Surrogate-model predictions

| crystal | case | method | remark | result |
|---|---|---|---|---|
| monoclinic HfO2 | Lu_Hf-Ni_i complex | ML-HSE06 | shallow levels aren't counted | -1/-2 thermodynamic level (from VBM) 5.51 eV |
| β-Si3N4 | interstitial C as a nearest neighbour of Ga occupying one Si site | estimated HSE06 | shallow levels aren't counted | -1/-2 charge-state transition energy above the VBM 4.25 eV |